These calculated values have been blurred a little, so none is exact

monoclinic ZrO2 [P21/c], O vacancy by approximate HSE06 -> (+1/0) charge transition level above the VBM 4.27 eV